orthorhombic KAgAu [Pmma] by ML-r2SCAN => solar-weighted absorptance of an optically thick sample 47 %
rhombohedral Zr$_2$CaAg$_3$Al$_4$ [R3m] by ML-r2SCAN => solar-weighted absorptance of an optically thick sample 46 %
GeSb4Se7 [P-3m1] by ML-r²SCAN+rVV10 => solar-weighted absorptance of an optically thick sample 42 %
orthorhombic Tb$_4$C$_2$TeSe [Ima2] by ML-r2SCAN => solar-weighted absorptance of an optically thick sample 67 %
tetragonal ordered Ti$_{0.8}$Zr$_{0.2}$ [I4/mmm] by ML-r2SCAN => solar-weighted absorptance of an optically thick sample 40 %
monoclinic Ba$_6$YbSc$_2$Zn$_3$ [Cm] by ML-r2SCAN => solar-weighted absorptance of an optically thick sample 43 %
tetragonal Zn$_2$ZrAu$_4$ [I4/mmm] by ML-r2SCAN => solar-weighted absorptance of an optically thick sample 37 %
cubic ZrNiCuIn [F$\bar{4}$3m] by ML-r2SCAN => solar-weighted absorptance of an optically thick sample 49 %
monoclinic Zr$_3$TiCrSi$_3$ [C2/m] by ML-r2SCAN => solar-weighted absorptance of an optically thick sample 47 %
tetragonal TaMoIr$_6$ [P4/mmm] by ML-r2SCAN => solar-weighted absorptance of an optically thick sample 36 %
HfMo2Pd [P4/mmm] by ML-r2SCAN => solar-weighted absorptance of an optically thick sample 37 %
orthorhombic BaCu$_2$Ga$_2$Zn [Cmcm] by ML-r2SCAN => solar-weighted absorptance of an optically thick sample 40 %
tetragonal Pd$_2$Rh$_3$ [I4/mmm] by ML-r2SCAN => solar-weighted absorptance of an optically thick sample 18 %
La3CoS2 [Immm] by ML-r2SCAN => solar-weighted absorptance of an optically thick sample 59 %
tetragonal Sc$_5$Cu$_4$Zn [P4/mmm] by ML-r2SCAN => solar-weighted absorptance of an optically thick sample 42 %
orthorhombic Zr$_2$V$_{14}$Ru$_8$Pt$_7$ [Cmce] by ML-r2SCAN => solar-weighted absorptance of an optically thick sample 36 %
orthorhombic Ba$_4$CoGa$_3$ [Pmm2] by ML-r2SCAN => solar-weighted absorptance of an optically thick sample 51 %
trigonal Sc$_2$Ir$_3$In [P$\bar{3}$m1] by ML-r2SCAN => solar-weighted absorptance of an optically thick sample 41 %
orthorhombic PuNi$_4$Ge [Cmmm] by ML-r2SCAN => solar-weighted absorptance of an optically thick sample 37 %
HfVZn5Ru3Pt18 [I4/mmm] by ML-r2SCAN => solar-weighted absorptance of an optically thick sample 31 %
monoclinic Fe$_2$Co$_4$Sb$_3$As$_3$ [P2/c] by ML-r2SCAN => solar-weighted absorptance of an optically thick sample 47 %
hexagonal U$_3$Nb$_2$Ga$_3$ [P6$_3$/mcm] by ML-r2SCAN => solar-weighted absorptance of an optically thick sample 40 %
rhombohedral DyVGe$_2$ [R$\bar{3}$m] by ML-r2SCAN => solar-weighted absorptance of an optically thick sample 50 %
rhombohedral Ti$_4$VMoC$_3$N$_3$ [R3m] by ML-r2SCAN => solar-weighted absorptance of an optically thick sample 43 %
orthorhombic La$_2$AlSe [Cmcm] by ML-r²SCAN+rVV10 => solar-weighted absorptance of an optically thick sample 52 %
hexagonal YAg$_2$ [P6$_3$/mmc] by ML-r2SCAN => solar-weighted absorptance of an optically thick sample 35 %
rhombohedral Ta$_2$Ti$_3$Ir [R$\bar{3}$m] by ML-r2SCAN => solar-weighted absorptance of an optically thick sample 41 %
rhombohedral Nb$_2$Ni$_3$Si [R$\bar{3}$m] by ML-r2SCAN => solar-weighted absorptance of an optically thick sample 39 %
Ba8IrFePt2 [C2/m] by ML-r2SCAN => solar-weighted absorptance of an optically thick sample 55 %
MgIn [Cmcm] by ML-r2SCAN => solar-weighted absorptance of an optically thick sample 19 %
La2Zn2Te [P-6m2] by ML-r2SCAN => solar-weighted absorptance of an optically thick sample 52 %
hexagonal MgZr$_6$Sn [P$\bar{6}$m2] by ML-r2SCAN => solar-weighted absorptance of an optically thick sample 40 %